Surrogate-model predictions

surrogate r2SCAN+rVV10 predicts that F4̄3m indium phosphide (111)A/Pnma BaCu₂Se₂(101) has a separation work of 1.32 J/m2. surrogate r2SCAN+rVV10 predicts that Pbcn ditungsten carbide (101)/R3̄m RbYS₂(0001) (remark: this method failed a lab check: work of separation) has a separation work of 0.41 J/m2. surrogate r2SCAN+rVV10 gives Pm3̄m ScPt₃(111)/Fd3̄m ZrW₂(111) a separation work of 5.21 J/m2. surrogate r2SCAN+rVV10 gives I4/m Ti5Te4(100) on I-42m Cu2ZnGeS4(110) (remark: this method failed a lab check: work of separation) a separation work of 0.59 J/m2. surrogate r2SCAN+rVV10 gives Fm-3m Pt(111) on Pbca ZnSb(010) (remark: this method failed a lab check: work of separation) a separation work of 2.64 J/m2. surrogate r2SCAN+rVV10 gives Fm3̄m hafnium carbide (100)/Fm3̄m iridium(100) a separation work of 4.1 J/m2. surrogate r2SCAN+rVV10 gives Fd3̄m zinc gallate (110)/Fm3̄m SnF₃(110) a separation work of 1.29 J/m2. surrogate r2SCAN+rVV10 gives Fm3̄m dirhodium phosphide (110)/Ia3̄ lanthanum oxide (110) (remark: this method failed a lab check: work of separation) a separation work of 1.54 J/m2.